crystal; symmetry; theory; elastic constant C33 [GPa]
Zr2YbS4; Pnma; ML-r²SCAN; 138